# Values estimated by a neural network (not calculations)

amorphous Si0.98Zr0.02O0.35N1.1 / ML-r2SCAN+rVV10 (remark: a learned potential made the glass) / modulus of elasticity: 218 GPa